Learned estimates of DFT results for materials that may not exist.

We ran ML-r²SCAN0 on K2BeCl4 in No. 62 and found that its estimated band gap including spin-orbit coupling is 8.30 eV.